Machine-learning estimates, not calculations

Formula, Space group, Case, Theory, Remark, Result
HfZrO4, Pc, "Sr on Zr's site next to W on Zr's site, an ordered alloy", ML-estimated HSE06, -, stabilization energy of the pair in Sr_Zr(-2) + W_Zr(+2) → Sr_Zr–W_Zr(0) 0.92 eV
bixbyite In2O3, -, nearest-neighbour configuration of Ga at a site normally held by In and the V_In defect, ML-estimated HSE06, -, binding energy with pair and constituents neutral 0.35 eV
SiO2, P3221, "diffusing C interstitials carrying total charge -2, α-quartz", ML-predicted r2SCAN, -, migration barrier 2.16 eV
zinc-blende AlAs, F-43m, Ba_Al-Mo_Al complex, ML-predicted HSE06, shallow levels aren't counted, CBM-referenced depth of ε(+1/0) 1.38 eV
beta-Ga2O3, C2/m, Mo substituting for Ga paired with Sn occupying one Ga site at nearest-neighbour distance, estimated HSE06, shallow levels aren't counted, E_C − ε(+4/+3) 3.17 eV
β-Si3N4, -, Al substituting for Si paired with a Lu atom occupying a Si site, surrogate HSE06, -, binding energy of the 0 complex 0.51 eV
GaSb, -, "-1 state of the interstitial Br atom, zinc-blende", ML-r2SCAN, -, migration barrier 1.03 eV
germanium, -, O interstitial beside a Mn interstitial, ML-estimated HSE06, -, complex binding energy with E_F at the valence band's top 0.54 eV